# Surrogate-model predictions for possibly hypothetical materials

When the GaAs (001)/LaC2 interface is calculated with ML-r²SCAN with HSE06 band edges (remark: this method failed a lab check), the electron barrier is 0.33 eV.

When the ZnO (0001)/Ti2AlC interface is calculated with ML-r²SCAN with HSE06 band edges (remark: this method failed a lab check), the electron barrier is -0.58 eV.

We ran ML-r²SCAN with HSE06 band edges on VRh on H-terminated diamond(110) (remark: this method failed a lab check) and found that its electron barrier is 4.68 eV.

We ran ML-r²SCAN with HSE06 band edges on NiP3 on SiGe(001) (remark: this method failed a lab check) and found that its electron barrier is 0.51 eV.

When the Ga2AsSb (110)/Zr3Cu4Si2 interface is calculated with ML-r²SCAN with HSE06 band edges (remark: this method failed a lab check), the electron barrier is 0.01 eV.

We ran ML-r²SCAN with HSE06 band edges on RhSn2 on F-terminated diamond(111) (remark: this method failed a lab check) and found that its electron barrier is 0.81 eV.

When ReO3 on GaSb(001) is calculated with ML-r²SCAN with HSE06 band edges (remark: this method failed a lab check), the electron barrier is 0.60 eV.

When the InGaP2 (001)/Au2Bi interface is calculated with ML-r²SCAN with HSE06 band edges (remark: this method failed a lab check), the electron barrier is 0.99 eV.